Machine-learning estimates for real and hypothetical materials.

amorphous Bi48Se44Ag8 by ML-r2SCAN with HSE06's shift (remark: a learned potential made the glass; this method failed a lab check) → estimated E_Tauc 0.9 eV
germanium-antimony-tellurium-selenium glass (33 at.% Ge, 15 at.% Sb, 39 at.% Te and 13 at.% Se) by ML-r2SCAN with HSE06's shift (remark: a learned potential made the glass; this method failed a lab check) → estimated E_Tauc 0.5 eV
germanium-silicon-antimony-selenium glass (20 at.% Ge, 17 at.% Si, 20 at.% Sb and 43 at.% Se) by ML-r2SCAN with HSE06's shift (remark: a learned potential made the glass; this method failed a lab check) → estimated E_Tauc 0.9 eV
amorphous Hf95Ca5 oxide by ML-r2SCAN with HSE06's shift (remark: a learned potential made the glass; this method failed a lab check) → estimated E_Tauc 5.5 eV